Compound  Symmetry  System  Theory  Remark  Result
a-SiAsS (atomic ratio Si:As:S = 7:27:66)  -  -  ML-r²SCAN+D3  a learned potential made the glass  predicted band gap Eg excluding band-tail states 2.3 eV
double-layer ZrTeS  -  -  ML-r²SCAN+rVV10  this method failed a lab check  work of separation 0.28 J/m2
Mg2 Se1 Te1  No. 123  (110) facet  an ML model of the study of adsorption in HSE06+D4 (starting from r²SCAN+rVV10's structures)  -  energy of adsorption of CO from the D4-corrected HSE06 hybrid functional -0.5 eV
B4 Ca1 S7  No. 31  Er_Ca, at the chemical potential limit most favorable to the defect  ML-r²SCAN with HSE06 band edges  further charges may be stable  energy of defect formation with the Fermi level at the gap centre 1.2 eV